1. Mn2Cd2Ge3Te3Se5 (space group Pnna): ML-r²SCAN+rVV10 r2SCAN-BTE orientationally averaged lattice thermal conductivity at 300 K in the isotopically pure limit 0.85 W/(m K)
2. amorphous Lu0.66Li0.31Ta0.03O1.22: ML-r²SCAN+rVV10 (remark: a learned potential made the glass) density 7.92 g cm⁻³
3. BeC12N6H8Br2 (space group P-1): ML-r²SCAN and r²SCAN+rVV10 electronic part of the relative permittivity (εel) 3.27
4. In0.5Ga0.5As0.5Sb0.5/In0.8125Ga0.1875As0.3125P0.6875 heterojunction, coherently strained to (001)-oriented GaAs0.4375Sb0.5625: ML-HSE06 + SOC (remark: this method failed a lab check) ΔEv (In0.5Ga0.5As0.5Sb0.5 relative to In0.8125Ga0.1875As0.3125P0.6875) 0.76 eV